1. ReAl2O5 in Cmcm, 300 K: ML-DFT (r2SCAN) κ_lat (c axis) 13.7 W m⁻¹ K⁻¹
2. Mg2Ag2TeO6 in C2/m, 300 K: ML-DFT (r2SCAN) κ_lat (c axis) 13.0 W m⁻¹ K⁻¹
3. Ca6N2Te3 in R-3c, at 300 K: ML-r2SCAN+rVV10 κ_lat (c axis) 3.39 W m⁻¹ K⁻¹
4. RuVRaO6 in P312, 300 K: ML-DFT (r2SCAN) κ_lat (c axis) 2.00 W m⁻¹ K⁻¹
5. Nd6Se2N9Cl2F3 in P1, 300 K: ML-DFT (r2SCAN) κ_lat (c axis) 1.54 W m⁻¹ K⁻¹
6. KTbSe2 in R-3m, at 300 K: ML-r2SCAN+rVV10 κ_lat (c axis) 2.52 W m⁻¹ K⁻¹
7. ZrMgBa2S5 in Cmc2_1, 300 K: ML-r2SCAN+rVV10 κ_lat (c axis) 1.03 W m⁻¹ K⁻¹
8. NiCu2Ge23Te2S30 in P-1, 300 K: ML-DFT (r2SCAN) κ_lat (c axis) 1.16 W m⁻¹ K⁻¹